# Predictions of a model fitted to DFT for materials that may not exist

ML-r2SCAN+U run on Mn7TiP12O48 (No. 1) finished: spin polarisation at Fermi level = 93 %
ML-r2SCAN+rVV10 run on MnPO3F (No. 14) finished: density = 3.55 g/cm³